Machine-learning estimates, not calculations

[estimated r²SCAN+rVV10] I4/mmm VNi3(101) on R-3m PdCoO2(01-12): interface separation energy = 3.86 J/m2
[estimated r²SCAN+rVV10] Pm-3m HoMg(110) on Pm-3m ScRh3(111): interface separation energy = 3.38 J/m2
[estimated r²SCAN+rVV10] Pm-3m RbCaF3(110) on P-3m1 MgCl2(0001): interface separation energy = 0.2 J/m2
[estimated r²SCAN+rVV10] BaGeF6(01-12) [R-3m]/CaO(100) [Fm-3m] interface: interface separation energy = 0.45 J/m2
[estimated r²SCAN+rVV10] NiAl(110) [Pm-3m]/BiSe2(10-1) [C2/m] interface (remark: this method failed a lab check: work of separation): interface separation energy = 1.53 J/m2
[estimated r²SCAN+rVV10] Rb2S(110) [Fm-3m]/Bi2Al4O9(010) [Pbam] interface: interface separation energy = 0.74 J/m2
[estimated r²SCAN+rVV10] AgIn5Se8(001) [P-42m]/Ba2OTe(001) [P4/nmm] interface: interface separation energy = 0.5 J/m2
[estimated r²SCAN+rVV10] Li(110) on Nb2C(01−11) (anti-CdI2 structure) (remark: this method has passed no lab check, and failed one on pairs that react): work of interfacial separation per unit area = 1.98 J/m2